Learned estimates of DFT results (not calculations).

1. NaSbS₂ (R-3m): ML-G0W0 with spin-orbit coupling estimated band gap 1.45 eV
2. YCoLaSi2 (P2/m): ML-HSE06 estimated band gap 0.00 eV
3. OSr₂Ga₂Sn₂ (Immm): ML-HSE06 estimated band gap 0.00 eV
4. RbNaLi₆Si₂O₈ (C2/m): ML-HSE06 estimated band gap 6.59 eV
5. Hf₂N₂IBr (P2₁/m): ML-HSE06 estimated band gap 2.80 eV
6. BiTeF (P3m1): ML-HSE06 estimated band gap 1.49 eV
7. C₁₄H₂₈N₂O₆ (P-1): ML-HSE06 estimated band gap 6.43 eV
8. La₁₄Tl₈H₇RuO₂₄ (Immm): ML-HSE06 estimated band gap 1.71 eV
9. La₃NbO₇ (Cmcm): ML-DD-RSH-CAM with spin-orbit coupling estimated band gap 5.52 eV
10. BaTaO₂N (P2/c): ML-HSE06 estimated band gap 2.53 eV
11. MgNi₂CoO₆ (R3): ML-HSE06 estimated band gap 1.92 eV
12. AsTeSe₂ (P1): ML-HSE06 estimated band gap 1.45 eV
13. Rb₅AuH₄ (Immm): ML-HSE06 estimated band gap 2.78 eV
14. KTaCdIBr₇ (R-3c): ML-HSE06 estimated band gap 2.35 eV
15. AgAl3Sb2Se2 (C2): ML-HSE06 estimated band gap 1.73 eV
16. PdAgF8 (P-1): ML-HSE06 estimated band gap 1.83 eV